Neither calculated nor measured, every value below is a machine-learned model's estimate of what the named method would find. Some random noise has been added.

What does ML-estimated HSE06 give for the association energy (energy released on pairing, with all species neutral) of a pair of adjacent defects in fluorite CeO2 comprising a single Ce vacancy and Zn substituting for Ce? about -0.47 eV.
The table lists the ML-estimated r2SCAN segregation energy (energy change on moving the dopant from inside the semiconductor to its most stable interface site) for the B-on-Si substitution placed at the Li-on-Si(111) interface (remark: an idealized interface) as -0.69 eV.
In the ML-estimated HSE06 description of the nearest-neighbour configuration of the O vacancy and C at a site normally held by O in litharge-type SnO, the pair dissociation energy (energy needed to split the neutral pair into isolated neutral defects) is about 1.33 eV.
The ML-estimated HSE06 data give the binding energy (energy released when two neutral defects form a neutral pair) for hafnon, HfSiO4 with Na substituting for Si sitting right next to the Zr_Hf substitutional defect as about 0.5 eV.
For the first-neighbour pair formed by a single Se atom replacing N and a single Sc atom replacing Al in wurtzite AlN, we find the ML-estimated HSE06 binding energy (cost of moving the two defects far apart, all species neutral) to be 0.5 eV.
The table lists the ML-estimated r2SCAN work of separation (relaxed separated slabs minus the joined interface, per unit area, with the impurity on its preferred side) for β-YF3-type YF3(010) covered first with an amount of F equivalent to 1.50 ML and then with La(001) (remark: not checked against measurements) as about 1.2 J/m2.
With exchange and correlation described by ML-estimated HSE06, the defect binding energy (pair and separate parts all uncharged, positive means bound) for the 1NN complex of the H interstitial with Ta substituting for Ga in zinc-blende GaP is about 1.0 eV.
As for the Bi_Ge substitutional defect paired with Fe occupying one Ge site at nearest-neighbour distance in germanium, the neutral-pair binding energy with ML-estimated HSE06 comes out at about 1.2 eV.
The table lists the ML-estimated r2SCAN interfacial work of separation for the Pb(111)/AlF3(01-12) (rhombohedral trifluoride structure) interface with P at a coverage of 1.11 ML (remark: not checked against measurements) as 0.4 J/m2.
